Estimated by a model fitted to DFT

When the nitrogen–scandium complex (Nᵢ–Sc_{Hf}) in monoclinic HfO₂ is calculated with surrogate HSE06, the binding energy (positive if they attract) (Sc_Hf(-1) + N_i(+2) → Sc_Hf–N_i(+1)) is 0.93 eV.

When the yttrium–carbon complex (Y_{Si}–C_{Si}) in low quartz (SiO₂) is calculated with ML-predicted HSE06, the binding energy (positive if they attract) (between neutral defects) is 1.52 eV.

When the nickel–aluminum complex (Ni_{Zr}–Al_{Zr}) in monoclinic ZrO₂ is calculated with ML-HSE06 (remark: shallow levels aren't counted), the transition level above valence band (+1/0) is 0.66 eV.

When a pair made of the vanadium interstitial and the carbon interstitial in alpha-Al₂O₃ in R3̄c, no. 167 is calculated with estimated HSE06 (remark: shallow levels aren't counted), the transition level above valence band (+6/+3) is 1.44 eV.